These calculated values have been blurred a little, so none is exact.

What does approximate r2SCAN give for the migration barrier (in all three dimensions) of diffusion of the Au_Al-V_Al complex in aluminum (Al) (Fm-3m, fcc)? 1.3 eV.
For diffusion of the F_O-V_O complex in beryllia (BeO) (P63mc, wurtzite, q=+1) (remark: At the highest saddle the closed shell isn't the lowest electronic state), the upper bound on the migration barrier (in all three dimensions) expected from approximate r2SCAN is 5.45 eV.
Estimated binding energy (positive if they attract) (between neutral defects) for a defect pair of a niobium-for-zirconium substitution and a strontium-for-zirconium substitution in monoclinic zirconium oxide (P21/c) (remark: the host may rearrange around Sr_Zr(0)) (approximate HSE06): 2.56 eV.
Turning to a defect pair of a fluorine-for-sulfur substitution and a nitrogen-for-sulfur substitution in 2H-molybdenum(IV) sulfide, the approximate r2SCAN lowest energy found relative to the nearest pair (charge 0, 4.44 Å apart) amounts to about 0.33 eV.
Applied to a defect pair of a nitrogen substitutional and an interstitial carbon atom in diamond cubic silicon, approximate HSE06 gives the binding energy (positive if they attract) (between neutral defects) as about 3.1 eV.
Approximate r2SCAN segregation energy (from the interior of Ge) for Tl_Ge or Tl_Si at the Ge/Si(001) interface (0.84 x 10^14 cm^-2): about 0.12 eV.
In the approximate HSE06 description of a defect pair of a carbon-for-phosphorus substitution and a cadmium-for-indium substitution in cubic indium(III) phosphide (F-43m) (remark: C_P–Cd_In can rearrange into a lower defect), the binding energy (positive if they attract) (between neutral defects) is about 0.1 eV.
With approximate r²SCAN+rVV10 with HSE06 band edges, the hole barrier for I4/m Ti5Se4(100) on Fm-3m PbS(110) (remark: this method failed a lab check: a barrier's change between two metals on one substrate) is 0.95 eV.
Using approximate r2SCAN, we find that the segregation energy per defect for a (20-21) grain boundary in Ru with O in hole 2 is -1.0 eV.
Density functional theory with approximate r²SCAN+rVV10 with HSE06 band edges puts the conduction offset (film less substrate) for a film of SrZn2P2(0001) on SrWO4(101) at -1.05 eV.
Evaluating the electron barrier for O-terminated diamond(110) contacted by Mo3Ge (remark: this method failed its lab check) with approximate r²SCAN with HSE06 band edges gives about 3.13 eV.
When diffusion of the Ge_Mo-V_Mo complex in molybdenum (Mo) (Im-3m, bcc) is treated with approximate r2SCAN, the vacancy formation energy is about 2.80 eV.
